Estimated by a model fitted to DFT

Formula  Functional  Remark  Work of separation [J/m²]
Rh (100)/SiTe2 (01-11) stack  ML-predicted r2SCAN+rVV10  -  3.29
AuSn4 (001)/TlErS2 (0001) stack  ML-predicted r2SCAN+rVV10  this method failed a lab check: work of separation  0.36
Fd-3m ScNi2(110) on P3121 GeO2(10-11)  ML-predicted r2SCAN+rVV10  this method failed a lab check: work of separation  3.19
bcc W (111)/Cu3Al (100) stack  ML-predicted r2SCAN+rVV10  -  3.81
Pt3Si (11-1)/Hf3Ge2 (110) stack  ML-predicted r2SCAN+rVV10  -  4.65
Tc (0001)/Pm (0001) stack  ML-predicted r2SCAN+rVV10  -  3.5
Immm LiC(011) on Fm-3m NaI(100)  ML-predicted r2SCAN+rVV10  -  0.27
InBi (102)/CuBSe2 (110) stack  ML-predicted r2SCAN+rVV10  this method failed a lab check: work of separation  0.43
ZrTe2 (0001)/Th3N4 (01-15) stack  ML-predicted r2SCAN+rVV10  this method failed a lab check: work of separation  0.72
V3Si (111)/Ag (111) stack  ML-predicted r2SCAN+rVV10  -  2.52
K (110)/CoAsS (100) stack  ML-predicted r2SCAN+rVV10  this method failed a lab check: work of separation  1
In (001)/ZrSi (111) stack  ML-predicted r2SCAN+rVV10  -  1.52